Output of a DFT surrogate for materials that may not exist (not first-principles results):

ML-HSE06 run on tetragonal barium bismuth titanate finished: normal-incidence reflectance below the band gap = 0.176
ML-r2SCAN run on magnesium pyrosulfate (P-1, triclinic) finished: normal-incidence reflectance below the band gap = 0.0390
ML-r2SCAN run on Be2CN2O (P63mc, hexagonal) finished: normal-incidence reflectance below the band gap = 0.096
ML-r2SCAN and r2SCAN+rVV10 run on AsBBa3Sb2 (P-3m1, trigonal) finished: normal-incidence reflectance below the band gap = 0.246